Estimates for ideal, clean interfaces

We ran ML-r²SCAN+rVV10 on P63/mmc Ti (0001)/Cmcm VB (111) and found that its ideal work of separation is 5.32 J/m².
When P6/mmm YGa2 (10-11)/P63/mmc Nb4AlC3 (0001) is calculated with ML-r²SCAN+rVV10, the ideal work of separation is 3.38 J/m².
We ran ML-r²SCAN+rVV10 on Pm-3m Cu3Au (100)/Fd-3m ZrMo2 (100) and found that its ideal work of separation is 3.84 J/m².
We ran ML-r²SCAN+rVV10 on P63/mcm Sc5Ge3 (10-10)/I-42d CuAlS2 (101) (remark: this method failed a lab check: work of separation) and found that its ideal work of separation is 1.85 J/m².